Learned estimates of DFT results (not first-principles results)

Crystal; Symmetry; Theory; Remark; Predicted band gap [eV]
LiAc2SbO6; P3m1; ML-HSE06 hybrid DFT; -; 5.28
Cd₂In₆S₁₁; C2; ML-HSE06 hybrid DFT; -; 2.07
NH4NaCoAs2O7·3H2O; Cc; ML-HSE06 hybrid DFT; -; 4.53
Ag₂Cs₂S₄Th; C2/m; ML-HSE06 hybrid DFT; -; 2.44
H₃₀N₂₄O₁₈S₆Tb₂; P1̄; ML-HSE06 hybrid DFT; 4f levels left out; 6.42
La18BiRh3Br33; P-1; ML-HSE06 hybrid DFT; -; 0.50
N₆O₂P₄; P2₁/c; ML-QSGW; -; 7.19
Al₄BBaFHNa₈O₂₆Si₆; P1; ML-HSE06 hybrid DFT; -; 2.87
ErS₆Sc₃; P2₁/m; ML-HSE06 hybrid DFT; 4f levels left out; 1.51
B₁₁C₁₂P₉; Fmm2; ML-HSE06 hybrid DFT; -; 1.41
C₁₄H₁₈N₃OP; Cmc2₁; ML-HSE06 hybrid DFT; -; 4.42
O₆STi₂Tl₆; Pmmn; ML-HSE06 hybrid DFT; -; 2.08
BaS₄SnSr₂; Pm3̄m; ML-HSE06 hybrid DFT; -; 1.28
Ga₉Sb₁₃; Pc; ML-HSE06 hybrid DFT; -; 0.74
Lu₆O₁₅RuZr₂; C2/m; ML-GW (G0W0 from r²SCAN); -; 2.10
Ba₂CrFeO₆; I4̄; ML-HSE06 hybrid DFT; -; 1.83
Br₂₄CuNa₆S₈Sb₇; P1̄; ML-HSE06 hybrid DFT; -; 2.28
BaTe₂Tl₂; P3̄m1; ML-HSE06 hybrid DFT; -; 1.71
Si2N3H; Cmc21; ML-HSE06 hybrid DFT; -; 6.57
C₃Ga₆O₇Te₂Tm₄; P1; ML-HSE06 hybrid DFT; 4f levels left out; 2.08
K3BaCu7S6; C2/m; ML-HSE06 hybrid DFT; -; 1.26
K₂O₃Sn₂; R3̄m; ML-DD-RSH-CAM with spin-orbit coupling; -; 2.32
Cu₂PtRh; C2/m; ML-HSE06 hybrid DFT; -; 0.00
CsMgP; P4/nmm; ML-HSE06 hybrid DFT; -; 1.98
C₁₆H₁₆BrF₃O₂; P2₁; ML-HSE06 hybrid DFT; -; 4.79
In₂KS₄Tl; P2₁; ML-DD-RSH-CAM with spin-orbit coupling; -; 3.27
Au₂BaS₄Si; I222; ML-HSE06 hybrid DFT; -; 1.81
BrCl₅Na₂Tc; I4mm; ML-HSE06 hybrid DFT; -; 2.93
AsCs₃Te₃; C2/c; ML-HSE06 hybrid DFT; -; 1.63
As₄Cu₂Sr₃Zn₂; P3̄m1; ML-GW (G0W0 from HSE06); -; 0.65
Hf2ZrPd4Sb4; I-42m; ML-HSE06 hybrid DFT; -; 0.91
Hf4MnZn3I6Br18; C2/m; ML-HSE06 hybrid DFT; -; 3.18